Calculated results with some random noise added

cubic diamond (C), As_C-Mg_C
functional: approximate HSE06 hybrid DFT
transition level ε(+1/0) measured from the VBM: 2.59 eV

N2OSi2 [Cmc2_1, orthorhombic], F_O-V_N
functional: approximate HSE06 hybrid DFT
remark: F_O–v_N(+4) may not be converged; F_O–v_N can rearrange into a lower defect; at or just beyond a band edge in HSE06
transition level ε(+4/+2) measured from the VBM: -0.17 eV